Estimates from a network trained on simulations for known or invented materials (not calculations).

We ran ML-r2SCAN+rVV10 on a film of Cu15Si4(100) on cubic carbon(111) (remark: this method failed a lab check) and found that its work of separation W_sep is 4.3 J/m2.